trigonal BaMg$_{2}$P$_{2}$(0001) on a hexagonal GaN(10$\bar{1}$0) substrate, fit 2 was studied in ML-r²SCAN+rVV10 with HSE06 band edges, where its valence offset (film less substrate) equals 0.95 eV.

Within ML-r²SCAN+rVV10, a CuPd(110) coating on lithiophosphate-structured Li$_{3}$PO$_{4}$(010) (remark: this method failed a lab check) is found to have a work of separation of 0.70 J/m².

Within ML-r²SCAN+rVV10 with HSE06 band edges, monolayer BiOCl on CuZn(110) (remark: this method failed a lab check) is found to have an electron barrier of -0.12 eV.

hexagonal NbN(10$\bar{1}$0) deposited on cubic BaF$_{2}$(110) was studied in ML-r²SCAN+rVV10 (remark: this method failed a lab check), where its work of separation equals 0.43 J/m².